Formula  Theory  Energy per unit area to separate the interface into unrelaxed slabs [J m-2]
PtTe contact to WSSe monolayer (S side down)  ML-r2SCAN+rVV10  0.33
Ca₂N contact to GaSe monolayer  ML-r2SCAN+rVV10  1.47
Ir(111) contact to WSSe monolayer (S side down)  ML-r2SCAN+rVV10  1.19
Cu(111) contact to ZrS₃ monolayer  ML-r2SCAN+rVV10  1.50